Estimates, from a fitted model

For each compound: ML-estimated Debye temperature [kelvins]; ML-estimated volume per atom [Å³]; ML-estimated Knoop hardness [gigapascals]
Pd2AlTa, 207 15.15 4.3
MnNi2, 426 11.90 2.8
Sn2Cu2Ce, 248 20.9 3.3
Te2Pd0.64Au0.36, 188 25.2 1.5
V0.09Nb0.06TaS2 (P-3m1), 282 18.79 5.5
PrSb12Ir4, 247 23.9 5.5
Ni3B8Pt7, 312 10.63 9
InSc3Ge, 377 21.6 6.6
TbFe2As2, 269 16.44 3.9
In4S8Se, 225 23.4 2.0
V6WGe6 (P6/mmm), 511 14.26 8
Nb0.32Ge0.68Te2 (P-3m1), 167 28.5 1.6
PdSnFeMn, 257 15.32 3.2
SrGa0.27Al0.73Ge, 278 25.1 3.7
HfAl2Pd5, 294 15.06 5.7
Cu2Os2In7, 249 19.80 3.7
CdSiAg2Se4, 184 25.0 1.6
Bi4La3Ge3, 204 28.0 3.0
BaClCdAs2, 209 27.4 2.3
FeTe0.98Se0.02 (P4/nmm), 185 22.3 1.7
AgGaSi3O8, 425 13.62 7.9
CaAgF3, 326 14.39 1.5
Ta0.6Mo0.4, 296 16.96 4.2
Fe1.2Co0.8As, 344 12.64 6.0